Surrogate-model predictions

{"formula": "cubic TmMg(110) on cubic ZrMo2(110)", "xc": "ML-predicted r²SCAN+rVV10", "ideal work of separation [J m⁻²]": 3.37}
{"formula": "cubic BaMoO3(100) on cubic GaP(100)", "xc": "ML-predicted r²SCAN+rVV10", "remark": "this method failed a lab check: work of separation", "ideal work of separation [J m⁻²]": 1.72}
{"formula": "Fm-3m Ir(110) on P6/mmm SrPd5(0001)", "xc": "ML-predicted r²SCAN+rVV10", "ideal work of separation [J m⁻²]": 4.36}
{"formula": "body-centered cubic Ra(100) on TiO2(100) (P4_2/mnm)", "xc": "ML-predicted r²SCAN+rVV10", "remark": "this method failed a lab check: work of separation", "ideal work of separation [J m⁻²]": 1.2}
{"formula": "hexagonal HfB2(0001) on rhombohedral Bi(0001)", "xc": "ML-predicted r²SCAN+rVV10", "ideal work of separation [J m⁻²]": 1.78}
{"formula": "α-Ti3AlC2(0001) on hexagonal Ru(0001)", "xc": "ML-predicted r²SCAN+rVV10", "ideal work of separation [J m⁻²]": 5.42}
{"formula": "tetragonal BaNb4O6(001) on tetragonal AlInAs2(001) [zincblende (100)]", "xc": "ML-predicted r²SCAN+rVV10", "remark": "this method failed a lab check: work of separation", "ideal work of separation [J m⁻²]": 1.17}
{"formula": "zircon-type HfSiO4(101) on tetragonal Bi2OS2(001)", "xc": "ML-predicted r²SCAN+rVV10", "ideal work of separation [J m⁻²]": 0.66}